A machine-learned model estimated all of the following values to approximate the stated functional; they are not calculations or measurements. Some random noise has been added.

For reference, the ML-r²SCAN+rVV10 relaxed work of adhesion for a layer of Mo(110) on a substrate of rock salt-type ZrC(110) with 8.0 atoms/nm² of Cl sandwiched between them (remark: this method has passed no lab check, and failed one on pairs that react) is 1.1 J/m².
If ML-r²SCAN+rVV10 is used for an overlayer of Pd(001) on Al2O3(11-20) (corundum type) with 4.2 atoms/nm² of Cl at the buried interface (remark: this method failed a lab check: a work of adhesion's change between two substrates), the resulting interfacial work of separation is about 0.4 J/m².
Using ML-r²SCAN+rVV10, we find that the relaxed work of separation for the Cr(110)/A-type sesquioxide-type La2O3(0001) boundary decorated with 4.7 atoms/nm² of O (remark: this method failed a lab check: a work of adhesion's change between two substrates) is 1.4 J/m².
When ZrO2(100) (polar orthorhombic hafnia type) covered first with 2/3 ML of C and then with Ag(001) (remark: not checked against measurements) is treated with ML-r2SCAN, the relaxed work of separation is 0.20 J/m².
ML-r2SCAN predicts the relaxed work of separation for Ti(0001) in contact with fluorite-type CaF2(111) across an interface containing 1.0e15 atoms/cm² of H (remark: not checked against measurements) to be 0.5 J/m².
The entry for Pt(001) in contact with Hf-terminated orthorhombic perovskite-type SrHfO3(010) across an interface containing 9.0 atoms of Cl per square nanometre (remark: this method failed a lab check: a work of adhesion's change between two substrates) records the ML-r²SCAN+rVV10 relaxed separation work (lower of the values for leaving the impurity on the film or on the substrate) as 0.7 J/m².
For a system consisting of C40-type TaSi2(11-21) covered first with 13.9 atoms/nm² of C and then with Al(111) (remark: not checked against measurements), the ML-r2SCAN work of separation (relaxed separated slabs minus the joined interface, per unit area, with the impurity on its preferred side) is 1.69 J/m².
For NiAl(110) on N-terminated TaN(11-21) (ε-TaN type) with a sheet density of 4.3e14 O atoms per cm² where the two meet (remark: not checked against measurements), the work of separation (relaxed separated slabs minus the joined interface, per unit area, with the impurity on its preferred side) expected from ML-r2SCAN is 1.25 J/m².
Modelling an overlayer of Cu(111) on MnP-type NiGe(111) with 7.4e14 atoms/cm² of Zr at the buried interface (remark: this method has passed no lab check, and failed one on pairs that react) with ML-r²SCAN+rVV10, one finds that the relaxed work of separation (impurity left on the energetically preferred surface) is 3.0 J/m².
We consider an interface holding B at an areal density of 4.1 nm^-2 between RuAl(110) and tungsten carbide-type MoC(10-10) (remark: this method has passed no lab check, and failed one on pairs that react), for which the ML-r²SCAN+rVV10 relaxed separation energy per unit area is 4.0 J/m².
Q: What is the ML-r²SCAN+rVV10 interfacial work of separation for the interface between Ni(111) and scheelite-type SrMoO4(001) containing a sheet density of 8.6e14 C atoms per cm² (remark: this method failed a lab check: a work of adhesion's change between two substrates)? A: 0.3 J/m².
Question: For Ru(0001) in contact with C-terminated ζ-Fe2N-type W2C(110) across an interface containing F at 7.5 atoms per nm² (remark: not checked against measurements), what is the relaxed work of separation (cost per unit area of detaching the film, with the impurity on the more favourable face) in ML-r2SCAN? Answer: about 0.4 J/m².
Estimated relaxed work of separation (impurity left on the energetically preferred surface) for Rh(001) on HfO2(001) (tetragonal zirconia type) with O impurities at 9.4e14 cm⁻² where the two meet (remark: this method failed a lab check: a work of adhesion's change between two substrates) (ML-r²SCAN+rVV10): about 1.1 J/m².
For reference, the ML-r²SCAN+rVV10 relaxed film-substrate work of separation for CuPd(110) deposited over H at 2/3 monolayer coverage on rhombohedral perovskite-type LaAlO3(10-14) (remark: this method failed a lab check: a work of adhesion's change between two substrates) is 1.3 J/m².
ML-r²SCAN+rVV10 puts the relaxed work of separation for monoclinic tungsten trioxide-type WO3(001) covered first with F at a coverage of 1.17 ML and then with Bi(0001) (remark: this method failed a lab check: a work of adhesion's change between two substrates) at 0.7 J/m².
If you need the separation energy per unit area (after relaxation, impurity kept on the side that minimizes the energy) for Ir(111) on ZrO2(101) (tetragonal zirconia type) with 1.1e15 atoms/cm² of Zr where the two meet (remark: not checked against measurements), ML-r2SCAN gives 1.7 J/m².
Property: interfacial work of separation; system: the Au(111)/Re-terminated rhenium diboride-type ReB2(0001) interface after the addition of 5.9 atoms/nm² of C (remark: this method has passed no lab check, and failed one on pairs that react); ML-r²SCAN+rVV10 value: about 2.55 J/m².
Using ML-r2SCAN, we find that the work of separation (relaxed separated slabs minus the joined interface, per unit area, with the impurity on its preferred side) for Ag(001) on ZrO2(100) (polar orthorhombic hafnia type) with 8.7 atoms/nm² of C between them (remark: not checked against measurements) is about 0.17 J/m².
